Machine-learning estimates, not calculations

compound  symmetry  case  functional  remark  result
hexagonal BN  -  pair made of a substitutional Ta impurity at the B site and a substitutional Al impurity at the B site  ML-estimated HSE  -  binding energy (positive if they attract) (Fermi level at the conduction band's bottom) 0.5 eV
rutile GeO2  -  pair made of a substitutional Zn impurity at the Ge site and a substitutional In impurity at the Ge site  surrogate HSE  shallow levels aren't counted  transition level above valence band (0/-1) 0.7 eV
rhombohedral LaAlO3  R-3c  Hf on Al's site next to S on O's site  surrogate HSE  shallow levels aren't counted  transition level above valence band (+5/+3) 0.91 eV
tetragonal TiSrO3  I4/mcm, #140  Ge_i migration, q=+2  surrogate r²SCAN  -  migration barrier 1 eV
2H-WSe2  P63/mmc, #194  pair made of a substitutional Sc impurity at the W site and a substitutional Lu impurity at the W site  ML-estimated HSE  -  binding energy (positive if they attract) (Fermi level at mid-gap) 0.15 eV
2H-MoS2  P63/mmc, #194  pair made of a substitutional Fe impurity at the Mo site and a substitutional C impurity at the S site  estimated HSE  -  binding energy (positive if they attract) (between neutral defects) 0.13 eV
2H-WS2  -  pair made of a substitutional O impurity at the S site and a substitutional Mn impurity at the W site  estimated HSE  shallow levels aren't counted  transition level above valence band (0/-1) 0.98 eV
wurtzite GaN  P63mc, #186  F_i migration, q=+1  estimated r²SCAN  -  migration barrier 1.78 eV